triclinic Mg2(SO3)(SO4) (P-1, triclinic) was studied in ML-r2SCAN and HSE06, where its electronic polarisability equals 10.6 Å³ per formula unit.
orthorhombic LaSi3N5 (P212121, orthorhombic) was studied in ML-HSE06, where its electronic polarisability equals 14.6 Å³ per formula unit.
Within ML-r2SCAN and r2SCAN+rVV10, rhombohedral Rb3Au3Bi2 (R-3m, rhombohedral) is found to have an electronic polarisability of 48.0 Å³ per formula unit.
monoclinic BaHf(AsO4)2 (C2/m, monoclinic) was studied in ML-HSE06, where its electronic polarisability equals 17.7 Å³ per formula unit.
triclinic Mg3Zr2Ni3O10 (P1, triclinic) was studied in ML-r2SCAN+U and HSE06, where its electronic polarisability equals 22.1 Å³ per formula unit.
Within ML-HSE06, monoclinic Na3Ga(VO4)2 (C2/m, monoclinic) is found to have an electronic polarisability of 17.2 Å³ per formula unit.
Within ML-HSE06, trigonal SnPbS4 (P-3m1, trigonal) is found to have an electronic polarisability of 22.9 Å³ per formula unit.
Within ML-r2SCAN and r2SCAN+rVV10, Mg3H12C10O7 (Pmn21) is found to have an electronic polarisability of 26.2 Å³ per formula unit.